Estimates, from a fitted model

For each compound: ML-estimated atomic volume Ω [Å³]; ML-estimated Debye temperature [K]; ML-estimated enthalpy of formation [eV per atom]; ML-estimated bulk modulus [GPa]; ML-estimated modulus of elasticity [GPa]
Sm(BiO2)3 = 16.4 256 -1.85 71 90
Bi2Cl0.85GdI0.15O4 = 17.1 274 -2.15 75 90
Er2BCl3O3 = 17.2 292 -3.08 66 73
C10H8N6S2Zr = 12.9 257 -0.02 11.8 18
Ba3Y1.9Gd0.1WO9 = 15.4 398 -3.30 135 170
P63/mmc Cr2Zn2C = 12.0 448 -0.09 141 190
SrNi2F6 = 13.2 383 -2.91 76 80
Yb7AlNi4Si12 = 17.1 356 -0.72 112 150